We used a machine-learned model to estimate what the named method would give for every value below; these are not calculations or measurements. Some random noise has been added.

Density functional theory with surrogate HSE puts the defect-pair binding energy (all species neutral, positive for attraction) for the Mg-on-W substitution as a nearest neighbour of an added Sc atom on top of the layer in single-layer WS2 at about 4.32 eV.
For the segregation energy per dopant atom of Se occupying one Si site at the junction of Mo3Ge and SiGe(110) (remark: an idealized interface), surrogate r²SCAN yields about -2.3 eV.
Note that the surrogate r²SCAN segregation energy (best interface site versus semiconductor bulk, negative values favour pile-up) for one Fe atom in an interstitial position where WSi2 meets Ge(110) (remark: an idealized interface) is -3.4 eV.
What does surrogate HSE give for the interstitial trapping energy (energy before capture minus energy after, neutral charge states throughout) of a vacancy with one Ga on neighbouring lattice sites in diamond-cubic Ge (Fd-3m) with one Pt atom in an interstitial position attached? 4.46 eV.
In surrogate HSE, the binding energy of the complex (neutral defects, isolated defects minus complex) associated with oxygen at an interstitial site adjacent to a substitutional zirconium impurity (O_{i}–Zr_{Ge}) in α-germanium is 2.1 eV.
Surrogate r²SCAN puts the film-substrate work of separation (including relaxation, with the impurity remaining on the surface where it is more stable) for Au(111) in contact with C40-type TaSi2(11-21) across an interface containing 13.9 atoms/nm² of F (remark: not checked against measurements) at 0.1 J/m2.
The surrogate HSE number for the binding energy of the complex for neutral pair from neutral constituents (positive if bound) of Ga on Ge's site next to Sb on Ge's site in diamond-cubic Ge (Fd-3m) is about 1.23 eV.
